Properties predicted by machine learning for real and hypothetical materials (not calculations):

Compound, Symmetry, Theory, Mean sound velocity v_m [km s⁻¹]
Y6ZnPd5, "P-6m2, no. 187", ML-r2SCAN meta-GGA, 2.23